# Approximate values from a learned model for real and hypothetical materials (not first-principles results)

crystal & symmetry & system & method & remark & result \\
\hline
triclinic RaInSi₅O₂N₇ & P1, no. 1 & - & ML-HSE06 & - & predicted energy gap 4.39 eV \\
tetragonal Ca₄La₆Al₄ZnRu₄ & P4₂/mmc, no. 131 & - & ML-r²SCAN & - & ħω_p 2.12 eV \\
monoclinic CsPb(BF₄)₃ & Cm, no. 8 & evaluated at temperature T = 300 K & ML-r²SCAN & - & monoisotopic lattice thermal conductivity 0.52 W/m-K \\
orthorhombic LaCu₂Sb₂ & Cmcm, no. 63 & - & ML-r2SCAN+rVV10 & - & bulk modulus 82 GPa \\
tetragonal zinc germanium diphosphide & I4̄2d, no. 122 & P vacancy (V_P) & ML-r2SCAN with HSE06 band edges & further charges may be stable & transition level ε(0/-) measured from the VBM 0.84 eV \\
monoclinic Sc₂Rh₃Zn₂ & C2/m, no. 12 & - & ML-r²SCAN & - & formation enthalpy -0.71 eV/atom \\
triclinic Li₄WO₅ & P1̄, no. 2 & Cl dopant on an O site (Cl_O), optimal growth conditions for forming the defect & ML-r2SCAN with HSE06 band edges & further charges may be stable & formation energy (EF = Eg/2) 0.71 eV \\
a-Sb₂₂Te₄₃Se₃₅ (at.%) & - & - & ML-HSE06 & a learned potential made the glass & predicted Eg excluding tail states 1.25 eV \\
K in Au at 850 K & - & - & ML-r²SCAN & - & ΔG_seg (bulk → GB) -0.91 eV \\
NaNC & P63/mmc & - & ML-TASK & - & predicted energy gap 6.05 eV \\
HfW₂–aluminum nitride (0001) interface & - & - & ML-r2SCAN with HSE06 band edges & this method failed a lab check & barrier height ΦBn 3.13 eV \\
Tc in the Ta matrix (T = 600 K) & - & - & ML-r²SCAN & - & ΔG_seg (bulk → GB) -0.18 eV \\